ML-r²SCAN with HSE06 band edges predicts that ZrPt3 in contact with InGaP2(001) (remark: this method failed a lab check) has an electron barrier of 0.81 eV. ML-r2SCAN predicts that CaTi2(P2S6)2 (#5) (at 300 K) has an isotopically pure lattice thermal conductivity of 1.20 W/(m K). ML-r²SCAN+rVV10 with HSE06 band edges gives Bi2Te3 monolayer/VS2 (remark: this method failed a lab check) an electron barrier of 0.26 eV. ML-r2SCAN gives the Y2S3Ge (011) surface (#69) a work function of 4.34 eV. ML-r²SCAN+U predicts that LiV2O5 (#36) has a mean electron mass of 6.6 electron masses. ML-r²SCAN+rVV10 gives C14H18ClLaO3 (P-1) a hole mass of 10.2 m_e. ML-r²SCAN with HSE06 band edges gives Hf3Rh5 in contact with AlP(001) (remark: this method failed a lab check) an electron barrier of 0.67 eV. ML-r2SCAN gives SrCa3Y4Ag2SeS10 (#12) a static permittivity of 16.1.